Throughout this document, values are a machine-learned model's estimates of what the named functional would produce, not calculations or measurements. Some random noise has been added.

Based on ML-predicted r2SCAN, the segregation energy (negative when the best interface site is more stable than a site inside the semiconductor) for a single Li interstitial located at the Si(111)/Al (fcc) boundary (remark: an idealized interface) is estimated at about -0.7 eV.
Within ML-predicted r2SCAN, the segregation energy for an extra Na atom between lattice sites at the interface of SiGe(110) with an overlayer of Ir (remark: an idealized interface) comes to -1.7 eV.
As for an extra Au atom between lattice sites at the boundary between Si(110) and a film of Ir (remark: an idealized interface), the interface segregation energy (lowest-energy interface site minus semiconductor bulk site) with ML-predicted r2SCAN comes out at -2.30 eV.
Here the interface segregation energy for Mg on a host lattice site sitting between the Gd5Si3 film and the Si(111) surface (remark: an idealized interface) is given by ML-predicted r2SCAN as -2.2 eV.
With ML-predicted r2SCAN, the interface segregation energy (lowest-energy interface site minus semiconductor bulk site) for a substitutional S atom at an interface site in the YAu/Si(110) stack (remark: an idealized interface) is -3.5 eV.
Method: ML-predicted r2SCAN; property: interfacial segregation energy; structure: one Zr atom in an interstitial position at the interface between Yb and Ge(111) (remark: an idealized interface); value: about -1.34 eV.
